Approximate values from a learned model for materials that may not exist

Formula	Theory	Contact potential difference [eV]
orthorhombic ZrGe2(010) with a hexagonal Mg(10-10) overlayer	ML-r2SCAN+rVV10	-1.01